Approximate values: calculated results with some random noise added.

Approximate r2SCAN+rVV10 with HSE06 band edges puts the valence band offset (BiOI relative to WSe2) for a bilayer with tungsten diselenide on top of bismuth oxyiodide (remark: this method failed a lab check: barrier for holes) at -1.81 eV.
Approximate r2SCAN+rVV10 with HSE06 band edges valence band offset (SnSe relative to In2Se3-up) for a bilayer with In2Se3-up on top of tin selenide (remark: unreliable, as it has next to no gap; this method failed a lab check: barrier for holes): about 2.2 eV.
Estimated valence band offset (WSSe relative to GaS) for a bilayer with gallium(II) sulfide on top of WSSe (remark: this method failed a lab check: barrier for holes) (approximate r2SCAN+rVV10 with HSE06 band edges): about 1.86 eV.
The value we adopt for the approximate r2SCAN+rVV10 with HSE06 band edges valence band offset (BiI3 relative to BiTeBr) of a bilayer with bismuth tellurobromide on top of bismuth triiodide (remark: this method failed a lab check: barrier for holes) is about 0.16 eV.
The approximate r2SCAN+rVV10 with HSE06 band edges value of the valence band offset (GeI2 relative to LaOBr) for a bilayer with lanthanum oxybromide on top of germanium diiodide (remark: this method failed a lab check: barrier for holes) is 1.29 eV.
Modelling a bilayer with hafnium disulfide on top of MgAl2Se4 (remark: this method failed a lab check: barrier for holes) with approximate r2SCAN+rVV10 with HSE06 band edges, one finds that the valence band offset (MgAl2Se4 relative to HfS2) is about 1.9 eV.
The approximate r2SCAN+rVV10 with HSE06 band edges prediction for the valence band offset (InSe relative to arsenene) of a bilayer with arsenene on top of indium monoselenide (remark: this method failed a lab check: barrier for holes) is -0.82 eV.
The predicted valence band offset (PdS2 relative to GeS) for a bilayer with germanium monosulfide on top of palladium disulfide (remark: this method failed a lab check: barrier for holes), using approximate r2SCAN+rVV10 with HSE06 band edges, is -0.16 eV.
For PtS2 on Mo0.25W0.75Se2 (remark: this method failed a lab check: barrier for holes), the valence band offset (Mo0.25W0.75Se2 relative to PtS2) at the approximate r2SCAN+rVV10 with HSE06 band edges level of theory is about 1.48 eV.
The approximate r2SCAN+rVV10 with HSE06 band edges data give the valence band offset (GeBi2Te4 relative to BiOCl) for a bilayer with bismuth oxychloride on top of GeBi2Te4 (remark: this method failed a lab check: barrier for holes) as 3.2 eV.
What does approximate r2SCAN+rVV10 with HSE06 band edges give for the valence band offset (WS2 relative to Mo0.25W0.75Se2) of a bilayer with Mo0.25W0.75Se2 on top of tungsten disulfide (remark: this method failed a lab check: barrier for holes)? -0.52 eV.
Property: valence band offset (PtSSe relative to CaFI); system: a bilayer with CaFI on top of PtSSe (remark: this method failed a lab check: barrier for holes); approximate r2SCAN+rVV10 with HSE06 band edges value: about 0.9 eV.
Approximate r2SCAN+rVV10 with HSE06 band edges valence band offset (HfNBr relative to MoSe2) for a bilayer with molybdenum diselenide on top of hafnium nitride bromide (remark: this method failed a lab check: barrier for holes): -1.4 eV.
